Approximate values from a learned model for possibly hypothetical materials (not simulated directly).

When the (100) surface of Na2Te2O7 in Pm-3 is calculated with ML-r2SCAN meta-GGA, the IP is 6.38 eV. We ran ML-r2SCAN meta-GGA on Sr6La2YIn3 in P1 and found that its estimated electronic band gap is 0.00 eV. When K4(S4)(SH)2 in P1 is calculated with ML-r2SCAN+rVV10, the ΔH_f is -0.81 eV atom⁻¹. We ran ML-HSE06 hybrid DFT on Y₂Pt₉Ge in P4/mmm and found that its estimated electronic band gap is 0.00 eV. When a dilute Co impurity in iridium in Im3̄m is calculated with ML-r2SCAN meta-GGA, the heat of solution with respect to the pure elemental solute is 0.08 eV. We ran ML-r2SCAN with HSE06 band edges on a gallium-site vacancy (V_Ga) in CuGaW₂O₈ in C2/c (remark: further charges may be stable) and found that its trap level E_t − E_v (+/0) is 0.04 eV. We ran ML-r2SCAN meta-GGA on a-HfO₂ with a W₃Ti overlayer, with 2 interfacial O atoms per nm² (remark: a learned potential made the glass) and found that its unrelaxed work of separation is 3.49 J m⁻². When the Ta₅GeC₂(001) surface in I4/mcm is calculated with ML-r2SCAN meta-GGA, the work function Φ is 4.57 eV. We ran ML-HSE06 + SOC on In0.1875Ga0.8125P/In0.25Ga0.75P on GaAs(001) (remark: this method failed a lab check) and found that its CBO (In₀.₂₅Ga₀.₇₅P − In₀.₁₈₇₅Ga₀.₈₁₂₅P) is 0.05 eV. When NGa₂As₂ in C2/m is calculated with ML-r2SCAN+rVV10, the ΔH_f is -0.22 eV atom⁻¹. We ran ML-r2SCAN meta-GGA on Ca₂YGa₄ in Immm and found that its modulus of elasticity in shear is 38.7 GPa. We ran ML-r2SCAN meta-GGA on the Li₃YGa₂O₆(101̄1) surface in P3̄1m and found that its IP is 5.36 eV. When Mn₂FeGe₃ in R32 is calculated with ML-r2SCAN meta-GGA, the plasma energy ħω_p is 2.93 eV. We ran ML-r2SCAN+rVV10 on the Rb₂ZrSnSe₄(101̄) surface in P2/c and found that its IP is 3.75 eV. When a-HfO₂ with a crystalline Ag₃Ti overlayer is calculated with ML-r2SCAN meta-GGA (remark: a learned potential made the glass; this method failed a lab check), the gate electrode EWF is 3.89 eV. We ran ML-r2SCAN+rVV10 with HSE06 band edges on Pb(111) on NaF(001) (rock salt structure) and found that its n-type Schottky barrier height is 3.89 eV. We ran ML-r2SCAN meta-GGA on a-Al₂O₃ with a Bi₃Ru overlayer, with 7 interfacial O atoms per nm² (remark: a learned potential made the glass) and found that its unrelaxed work of separation is 1.76 J m⁻². We ran ML-r2SCAN+rVV10 on the cubic barium sulfide (100)/cubic germanium(110) interface (remark: this method failed a lab check) and found that its work of separation is 0.49 J m⁻². We ran ML-r2SCAN with HSE06 band edges on 6H-SiC(0001) with a hafnium trialuminide overlayer (remark: this method failed a lab check) and found that its n-type Schottky barrier height is 0.91 eV. We ran ML-r2SCAN+rVV10 with HSE06 band edges on P-6m2 NbN(10-11) on R-3m Sr3Ta2O8(01-12) (remark: this method failed a lab check) and found that its n-type Schottky barrier height is 1.36 eV. When VW3Hf2 in Cmmm is calculated with ML-r2SCAN meta-GGA, the ΔH_f is 0.04 eV atom⁻¹. We ran ML-r2SCAN+rVV10 on a-In₀.₇₆Ta₀.₂₄OxNy (N/(N+O) = 0.5) (remark: a learned potential made the glass) and found that its Young's modulus is 110 GPa. When a neutral oxygen-site vacancy (V_O) in La₃Ga(AsO₄)₄ in P4̄m2 (O-rich chemical potentials) is calculated with ML-r2SCAN meta-GGA, the ΔE_f is 2.19 eV. We ran ML-r2SCAN+rVV10 on Ca₄SnTe₅ in I4/mmm and found that its static ε_r is 46.5.